Note: every value here is a machine-learned estimate of the named method's result; none was calculated or measured. Some random noise has been added.

The predicted work of separation (relaxed separated slabs minus the joined interface, per unit area, with the impurity on its preferred side) for the Sb(0001)/ZnO(10-10) (wurtzite structure) interface after the addition of O at 1.33 monolayer coverage (remark: this method failed a lab check: a work of adhesion's change between two substrates), using ML-estimated r2SCAN+rVV10, is 0.4 J/m2.
The total complex binding energy (summed formation energies of the neutral constituents minus that of the neutral cluster) obtained with ML-estimated HSE06 for the Ga2Si2V complex in germanium is 0.9 eV.
Applied to the Cu(111)/LiTaO3(10-10) (lithium niobate structure) boundary decorated with 5.0 atoms of Cl per square nanometre (remark: not checked against measurements), ML-estimated r2SCAN gives the relaxed work of adhesion as 0.1 J/m².
Property: segregation energy; system: the Pt/Si(110) interface with substitutional Ge (remark: an idealized interface); ML-estimated r2SCAN value: 0.1 eV.
Q: What is the ML-estimated HSE06 full dissociation energy (cost of separating the cluster into a vacancy and individual dopants, all neutral) for the dopant-decorated vacancy C3V in germanium? A: 0.4 eV.
Applied to interstitial C at an interface site in the EuSi2/Si(001) stack (remark: an idealized interface), ML-estimated r2SCAN gives the interfacial segregation energy as -3.5 eV.
[ML-estimated HSE06] The pairwise binding energy for the Mn_Si substitutional defect as a nearest neighbour of Au occupying one Ge site in SiGe, ordered as zinc blende (the real alloy is random) (remark: all defects neutral) is about 0.4 eV.
Q: What is the ML-estimated r2SCAN interfacial work of separation (both surfaces relaxed, impurity retained by the one that binds it more strongly) for the Os(0001)/C-ended tungsten carbide-type WC(0001) boundary decorated with 11.4 atoms/nm² of Mn (remark: not checked against measurements)? A: 4.46 J/m2.
Our ML-estimated r2SCAN estimate of the separation energy per unit area (after relaxation, impurity kept on the side that minimizes the energy) for MoSi-ended Mo3Si(001) (A15 structure) covered first with a sheet density of 1.1e15 B atoms per cm² and then with In(101) (remark: not checked against measurements) is 1.26 J/m2.
